Values estimated by a neural network for possibly hypothetical materials:

Ca10Y2Cr3Bi5O30 (P2_1, no. 4) | ML-r²SCAN+rVV10 | modulus of elasticity in shear 48 GPa